Crystal, Symmetry, System, Functional, Formation energy of a close antisite pair [eV]
SrNiO3, Pnma, "Sr and Ni on each other's sites, charge: 0", ML-r²SCAN, 5.47